Values estimated by a neural network for possibly hypothetical materials

Compound  Method  Work of separation without relaxation [J m-2]
monolayer α-In2Se3 (octahedral In down)/Sb(0001)  ML-r²SCAN+rVV10  0.3
monolayer h-BN/1T-TaS2  ML-r²SCAN+rVV10  0.3
monolayer BiOBr/Rh(100)  ML-r²SCAN+rVV10  0.8
monolayer phosphorene/TaN(100)  ML-r²SCAN+rVV10  3.0
monolayer α-In2Se3 (tetrahedral In down)/As(01-12)  ML-r²SCAN+rVV10  0.3
monolayer SnO on Ni(100)  ML-r²SCAN+rVV10  2.0
monolayer HfSe2/TiSe2  ML-r²SCAN+rVV10  0.3
monolayer Sb2Te3/MoSi2(110)  ML-r²SCAN+rVV10  1.2
monolayer MoSSe (Se side down)/Pb(100)  ML-r²SCAN+rVV10  0.4
monolayer Bi2Se3/TaC(100)  ML-r²SCAN+rVV10  0.7
monolayer ZrS2/PtTe  ML-r²SCAN+rVV10  0.3
monolayer phosphorene on Sb(01-12)  ML-r²SCAN+rVV10  0.4